Rough figures, taken from calculations and perturbed at random.

When the Si₀.₅Ge₀.₅/Si(110) interface (remark: the alloy is an ordered stand-in) is treated with approximate DFT (r2SCAN), the conduction-band offset (Si₀.₅Ge₀.₅ minus Si) is -0.12 eV.
The value we adopt for the approximate r²SCAN (VASP, relaxed) segregation energy relative to the bulk of the B-on-Si defect in atomic layer 3 (site 1, next to 4 Si atoms) of the Si/amorphous Ti₀.₅₀Si₀.₅₀ junction, wide sample 1 is -0.80 eV.
At the approximate hybrid DFT (HSE06) level, the E_mig along [0 1 0] for the S–vacancy pair moving on the As sublattice in tetragonal ordered In₀.₅Ga₀.₅As (P4̄m2, ordered zinc-blende, doubly positive) (remark: The search reached its limit of time before it had tried every likely hop, so a lower path is likelier than usual; The guest and the vacancy have formal charges of one sign, so they may repel, and be kept together only by the definition) is 2.27 eV.
For the YOBr/In2Se3-oct vdW heterojunction, the conduction-band offset (YOBr minus In₂Se₃-oct) expected from approximate r²SCAN+rVV10 with HSE06 band edges is 3.58 eV.
When Sb migration by the interstitial mechanism in WS2 (P63/mmc, bulk 2H, charge 0, unpaired electrons: 1) (remark: r2SCAN's barrier changed by -0.34 eV from the smaller supercell to the larger, so it may not be converged in the cell's size) is treated with approximate hybrid DFT (HSE06), the migration energy barrier Em parallel to the (0 0 1) plane is about 0.7 eV.
Checked the approximate hybrid DFT (HSE06) metastable transition level ε(-1/0) measured down from the CBM for a defect pair of a Mg-on-B substitution and the H interstitial in zinc-blende boron nitride and got 0.30 eV.
For a system consisting of a defect pair of a C-on-Si substitution and a Ge-on-Si substitution in alpha-quartz silica (remark: the host may rearrange around C_Si–Ge_Si(-2)), the approximate DFT (r2SCAN) transition level ε(-2/0) measured from the VBM is about 5.54 eV.
For diffusion of interstitial S in gallium antimonide (GaSb) (net charge 0) (remark: The final single points moved r2SCAN's barrier by -0.23 eV, so it depends on the k-points, or on which electronic state a run finds), the approximate hybrid DFT (HSE06) ΔEm for 3D migration is 0.9 eV.
Evaluating the energy change on moving the impurity from bulk silicon to the interface for P in place of Ge or Si at the interface of Ge on Si(110) (1.59×10¹⁴ per cm²) with approximate hybrid DFT (HSE06) gives 0.0 eV.
If approximate r²SCAN (VASP, relaxed) is used for sample 4 of the contact of amorphous Mo₀.₃₃Si₀.₆₇ on silicon with Si replaced by Sb at plane 2, site 1 (4 Si neighbours), the resulting electron barrier height shift is about -0.32 eV.
